- AlHg2CuS4 in P-31m, native Al interstitial: ML-HSE (remark: further charges may be stable) ε(0/+) − E_v 1.19 eV
- Tl2B2Se5 in Aea2: ML-HSE predicted E_g 2.14 eV